ML estimates for materials that may not exist (not first-principles results)

[ML-r2SCAN] Nb₂Rh₃Sn (I4₁/amd, No. 141): incompressibility = 216 GPa